Estimates for ideal, clean interfaces

| compound | functional | remark | interfacial work of separation [J/m^2] |
|---|---|---|---|
| Sr(001) on CoSi(001) (FeSi structure) | ML-estimated r2SCAN+rVV10 | this method has passed no lab check, and failed one on pairs that react | 2.08 |
| hexagonal AlB2(10-12)/L12 VIr3(100) interface | ML-estimated r2SCAN+rVV10 | - | 4.85 |
| fcc Au(100)/cubic YZn(110) interface | ML-estimated r2SCAN+rVV10 | - | 3.33 |
| I4/mmm TaNi2(110) on P4/mmm NbRu(111) | ML-estimated r2SCAN+rVV10 | - | 4.94 |
| orthorhombic ScAlO3(001)/cubic FeSi(100) interface | ML-estimated r2SCAN+rVV10 | - | 1.74 |
| Sc(0001)/HfN(001) interface | ML-estimated r2SCAN+rVV10 | this method has passed no lab check, and failed one on pairs that react | 2.85 |
| cubic RuAl(110)/tetragonal InGaAs2(100) [zincblende (110)] interface | ML-estimated r2SCAN+rVV10 | this method failed a lab check: work of separation | 2.33 |
| Fd-3m YRh2(110) on P-4m2 HgCdTe2(100) [zincblende (110)] | ML-estimated r2SCAN+rVV10 | this method failed a lab check: work of separation | 2.05 |